compound	symmetry	theory	G-modulus [GPa]
ZnSc2O3F	Cmcm	ML-PBEsol	56
GaSmO₃	R3̄c	ML-r2SCAN	83